At the ML-r²SCAN level, Dy3CoGe3 (space group #12) shows a shear modulus of 61 GPa.
At the ML-r2SCAN+rVV10 level, Bi8Pb9Se20S (space group #11) shows a shear modulus of 19.1 GPa.
At the ML-r²SCAN level, Y2MoPt (space group P21/m) shows a shear modulus of 34.5 GPa.
According to ML-r²SCAN, Li7AsO6 (space group R3) has a shear modulus of 64 GPa.
According to ML-r²SCAN, Cd2TeO (space group #160) has a shear modulus of 13.3 GPa.
According to ML-r2SCAN+rVV10, Ga2Sn2GePb4Au (space group #156) has a shear modulus of 15.4 GPa.
At the ML-r²SCAN level, Ti4Ga (space group Immm) shows a shear modulus of 55 GPa.
At the ML-r²SCAN level, LaY9InGe4Ir (space group Amm2) shows a shear modulus of 39.1 GPa.